Predictions of a model fitted to DFT for possibly hypothetical materials:

Calculations on a film of LaCu2(10-11) on Ni3Sn4(100) with ML-r2SCAN+rVV10 (remark: this method failed a lab check) yield a work of separation of 2.69 J m⁻².
Calculations on a film of GaAs(110) on KNdTe2(10-14) with ML-r2SCAN+rVV10 (remark: this method failed a lab check) yield a work of separation of 0.38 J m⁻².
With ML-r2SCAN+rVV10, we obtain for a film of FePt(100) on NaTmS2(10-14) (remark: this method failed a lab check) a work of separation of 1.52 J m⁻².
Calculations on a film of Bi2TeO6(010) on GaAs(110) with ML-r2SCAN+rVV10 (remark: this method failed a lab check) yield a work of separation of 1.42 J m⁻².
Calculations on a film of Mo2C(010) on KI(100) with ML-r2SCAN+rVV10 (remark: this method failed a lab check) yield a work of separation of 0.72 J m⁻².
Calculations on a film of TiSi2(001) [Fddd] on NdGa2(0001) with ML-r2SCAN+rVV10 (remark: this method failed a lab check) yield a work of separation of 2.70 J m⁻².
Calculations on a film of CdAs2O6(10-11) on LiRhO2(10-14) with ML-r2SCAN+rVV10 (remark: this method failed a lab check) yield a work of separation of 1.64 J m⁻².
Calculations on a film of Ba3MgNb2O9(0001) on SrO(100) with ML-r2SCAN+rVV10 (remark: this method failed a lab check) yield a work of separation of 1.20 J m⁻².
With ML-r2SCAN+rVV10, we obtain for a film of Ba4Sb2O(001) on Ni3Sn4(001), lattice match 2 (remark: this method failed a lab check) a work of separation of 1.01 J m⁻².
Calculations on a film of Bi2O2Se(103) on YPtSb(110) with ML-r2SCAN+rVV10 (remark: this method failed a lab check) yield a work of separation of 1.34 J m⁻².
Calculations on a film of hexagonal La(0001) on Ag2ZnSnS4(001) with ML-r2SCAN+rVV10 (remark: this method failed a lab check) yield a work of separation of 2.90 J m⁻².
Calculations on a film of t-ZrO2(001) on CaSO4(001), lattice match 3 with ML-r2SCAN+rVV10 (remark: this method failed a lab check) yield a work of separation of 0.64 J m⁻².
With ML-r2SCAN+rVV10, we obtain for a film of BaSe(100) on CuGaS2(101) (remark: this method failed a lab check) a work of separation of 0.53 J m⁻².
Calculations on a film of Al(100) on NbSb2(20-1) with ML-r2SCAN+rVV10 (remark: this method failed a lab check) yield a work of separation of 1.47 J m⁻².
Calculations on a film of Mo2B(101) on Hf5Te4(110) with ML-r2SCAN+rVV10 (remark: this method failed a lab check) yield a work of separation of 2.41 J m⁻².
Calculations on a film of ScN(100) on InAs(110) with ML-r2SCAN+rVV10 (remark: this method failed a lab check) yield a work of separation of 0.52 J m⁻².
With ML-r2SCAN+rVV10, we obtain for a film of Ca2V2O7(100) on Cu(111), lattice match 2 (remark: this method failed a lab check) a work of separation of 0.89 J m⁻².
Calculations on Pnma TiB(001) on Fm-3m SnTe(100) with ML-r2SCAN+rVV10 (remark: this method failed a lab check) yield a work of separation of 2.28 J m⁻².
With ML-r2SCAN+rVV10, we obtain for a film of BaMg2P2(0001) on BaF2(111) (remark: this method failed a lab check) a work of separation of 0.73 J m⁻².
Calculations on a film of Ti(10-10) on Sb2Te3(0001) with ML-r2SCAN+rVV10 (remark: this method failed a lab check) yield a work of separation of 2.59 J m⁻².
Calculations on a film of ThNiSn(110) on Bi2Te3(0001) with ML-r2SCAN+rVV10 (remark: this method failed a lab check) yield a work of separation of 1.29 J m⁻².
With ML-r2SCAN+rVV10, we obtain for a film of CuFeO2(11-20) on SnWO4(010) (remark: this method failed a lab check) a work of separation of 0.74 J m⁻².
Calculations on a film of HfN(100) on SiO2(001) [P4_12_12] with ML-r2SCAN+rVV10 (remark: this method failed a lab check) yield a work of separation of 2.38 J m⁻².
With ML-r2SCAN+rVV10, we obtain for a film of cubic TaN(100) on Ag2F(01-11) (remark: this method failed a lab check) a work of separation of 2.31 J m⁻².